Predictions of a model fitted to DFT for materials that may not exist (not calculations)

Calculations on the (001) surface of Mn4TiN6 in Cmcm with ML-r²SCAN yield a surface energy of 1.32 J/m2.

Calculations on the (1-10) surface of Ta7Nb8PbC16 in P-1 with ML-r²SCAN yield a surface energy of 1.35 J/m2.

Calculations on the (111) facet of orthorhombic La₂Co₂Rh₃P₄ in Fmmm, #69 with ML-r²SCAN yield a surface energy of 1.33 J/m2.

With ML-r²SCAN, we obtain for the (011) facet of orthorhombic Y₄Ni₂C₅ in Pmma, #51 a surface energy of 1.62 J/m2.